* CdZnSi2N4 [I-4]: ML-r2SCAN electronic permittivity 5.1
* Nb2B2As [P-42m]: ML-r2SCAN plasma frequency 4.6 eV